Rough figures, taken from calculations and perturbed at random

approximate HSE06 run on BN, As interstitial, q = -1, zinc-blende finished: diffusion barrier (in all three dimensions) = 7.04 eV
approximate r2SCAN run on In0.5Ga0.5As, with In and Ga in alternate (001) planes (the real alloy is mostly random), interstitial Ca atoms [+2] finished: migration barrier (within the (0 0 1) plane) = 1.13 eV
approximate HSE06 run on 4H-SiC, -1 state of the interstitial N atom finished: activation energy for migration (within the (0 0 1) plane) = 2.82 eV
approximate r2SCAN run on HfZrO4, interstitial Ca carrying total charge +2, ordered ferroelectric (remark: r2SCAN's barrier changed by +0.34 eV from the smaller supercell to the larger, so it may not be converged in the cell's size) finished: long-range migration barrier (along [1 0 0]) = 2.01 eV